- Hf$_{3}$Ge$_{5}$N$_{2}$O$_{13}$ (C2/c), neutral Hf vacancy defect (VHf), hafnium chemical potential at its upper limit: ML-r2SCAN meta-GGA ΔE$_{f}$ 15.33 eV
- Ba2SrNb5O15 (P4/mbm), neutral O vacancy, O-rich: ML-r2SCAN meta-GGA ΔE$_{f}$ 5.87 eV
- Sr$_{10}$Ca$_{5}$Cr$_{2}$Mo$_{3}$O$_{30}$ (Fm$\bar{3}$m), neutral O vacancy defect (VO), oxygen chemical potential at its upper limit: ML-r2SCAN meta-GGA ΔE$_{f}$ 0.73 eV
- Tl$_{3}$TiSb$_{3}$S$_{8}$ (R$\bar{3}$m), neutral S vacancy defect (VS), sulfur chemical potential at its upper limit: ML-r2SCAN+rVV10 ΔE$_{f}$ 1.57 eV
- CuBe$_{4}$Te$_{5}$ (R3m), neutral Te vacancy defect (VTe), tellurium chemical potential at its upper limit: ML-r2SCAN+rVV10 ΔE$_{f}$ 2.06 eV
- KBaCdPTe (Cmc2$_{1}$), neutral P vacancy defect (VP), phosphorus chemical potential at its upper limit: ML-r2SCAN+rVV10 ΔE$_{f}$ 2.57 eV
- SrRuIn$_{4}$ (Cmcm), neutral In vacancy defect (VIn), indium chemical potential at its upper limit: ML-r2SCAN meta-GGA ΔE$_{f}$ 1.35 eV
- Lu$_{3}$Ta$_{3}$Ti$_{6}$C$_{8}$N$_{4}$ (R$\bar{3}$m), neutral C vacancy defect (VC), carbon chemical potential at its upper limit: ML-r2SCAN meta-GGA ΔE$_{f}$ 0.55 eV
- KMgAs (Pnma), neutral Mg vacancy, Mg-rich: ML-r2SCAN meta-GGA ΔE$_{f}$ 3.05 eV
- W6Ru3PtN2 (R3m), neutral N vacancy, N-rich: ML-r2SCAN meta-GGA ΔE$_{f}$ 2.18 eV
- Sr$_{2}$NbSnOsO$_{7}$ (P1), neutral Sr vacancy defect (VSr), strontium chemical potential at its upper limit: ML-r2SCAN meta-GGA ΔE$_{f}$ 4.21 eV
- Hf$_{2}$Ir (I4/mcm), neutral Ir vacancy defect (VIr), iridium chemical potential at its upper limit: ML-r2SCAN meta-GGA ΔE$_{f}$ 3.66 eV
- CaYIr$_{2}$Ga$_{2}$ (P$\bar{3}$m1), neutral Ca vacancy defect (VCa), calcium chemical potential at its upper limit: ML-r2SCAN meta-GGA ΔE$_{f}$ 2.96 eV
- La$_{3}$RuN$_{5}$ (I4/mcm), neutral N vacancy defect (VN), nitrogen chemical potential at its upper limit: ML-r2SCAN meta-GGA ΔE$_{f}$ 0.21 eV
- La3Pd4Cu4 (Immm), neutral La vacancy, La-rich: ML-r2SCAN meta-GGA ΔE$_{f}$ 3.43 eV
- Ho$_{3}$GaS$_{2}$ (Immm), neutral S vacancy defect (VS), sulfur chemical potential at its upper limit: ML-r2SCAN meta-GGA ΔE$_{f}$ 5.17 eV
- Y$_{5}$ZrN$_{6}$ (C2/m), neutral N vacancy defect (VN), nitrogen chemical potential at its upper limit: ML-r2SCAN meta-GGA ΔE$_{f}$ 4.30 eV
- Li$_{4}$Cu$_{3}$Ni$_{3}$Te$_{2}$O$_{16}$ (Cm), neutral O vacancy defect (VO), oxygen chemical potential at its upper limit: ML-r2SCAN meta-GGA ΔE$_{f}$ 1.27 eV
- Sr$_{3}$Fe$_{2}$As$_{9}$Pd$_{5}$ (I4mm), neutral Sr vacancy defect (VSr), strontium chemical potential at its upper limit: ML-r2SCAN meta-GGA ΔE$_{f}$ 3.79 eV
- V3Mn4Sn (Im-3m), neutral Mn vacancy, Mn-rich: ML-r2SCAN meta-GGA ΔE$_{f}$ 1.72 eV
- ScAlTe (P4/nmm), neutral Sc vacancy defect (VSc), scandium chemical potential at its upper limit: ML-r2SCAN+rVV10 ΔE$_{f}$ 1.99 eV
- KAuPaTe$_{3}$ (Cmcm), neutral Pa vacancy defect (VPa), protactinium chemical potential at its upper limit: ML-r2SCAN+rVV10 ΔE$_{f}$ 3.27 eV
- Ba3Al4O9 (P-1), neutral O vacancy, O-rich: ML-r2SCAN meta-GGA ΔE$_{f}$ 6.33 eV
- MnPd$_{12}$Ag$_{3}$ (P4/mmm), neutral Mn vacancy defect (VMn), manganese chemical potential at its upper limit: ML-r2SCAN meta-GGA ΔE$_{f}$ 2.66 eV